# Neural-network predictions for materials that may not exist

LaS₄ZnGa₂ in R3̄m, #166 was studied in ML-r2SCAN, where its rigidity modulus equals 21.6 GPa.
Within an ML model of the study of a defect (r2SCAN, against HSE06's band edges), Ti on Lu's site in LuNbO4 in C2/c (remark: further charges may be stable) is found to have an energy of formation of the defect with the Fermi energy at the gap centre, in the growth limit that favours it of -0.15 eV.
Bi₈TaSb₇O₃₂ in P1̄, #2 was studied in ML-r2SCAN, where its Tr(κL)/3 of the isotopically pure material at 300 K (BTE, r2SCAN functional) equals 2.28 W/m·K.
Within ML-HSE06, Na₂(NH₃)₂Te in C2/m, #12 is found to have a predicted energy band gap of 2.83 eV.
Within ML-r2SCAN with hybrid band edges, a-Al₀.₆Ti₀.₄O₁.₇ deposited on AlGaAs₂ (remark: a learned potential made the glass; this method failed a lab check) is found to have a conduction-band offset ΔEc (Al₀.₆Ti₀.₄O₁.₇ minus AlGaAs₂) of 0.45 eV.
Within ML-r2SCAN, NaTi₂TeSe₂(101̄0) surface in P6₃/mmc, #194 is found to have a H adsorption energy (r2SCAN) of -0.30 eV.
Ti2Zn4NiSn3O15 in P-1 was studied in ML-HSE06, where its predicted energy band gap equals 3.54 eV.
An isolated Cu impurity in bcc molybdenum was studied in ML-r2SCAN, where its enthalpy of solution from the pure element equals 1.12 eV.
Al₁₃Ga₁₀Cu₉Pd₄ in R3̄m, #166 was studied in ML-r2SCAN, where its bulk elastic modulus equals 115 GPa.
NdVSi₂ in C2, #5 was studied in ML-r2SCAN+rVV10, where its ΔHf equals -0.65 eV/atom.
In3GaP4Se8S8 in P-1 was studied in ML-r2SCAN+rVV10 (remark: without LO-TO splitting), where its maximum zone-center phonon frequency (no LO-TO splitting) equals 561 cm⁻¹.
Within ML-r2SCAN, Ti and Be on each other's sites in Ti5Be3 in P4/mmm (charge: 0) is found to have an E_f (close antisite pair) of 1.64 eV.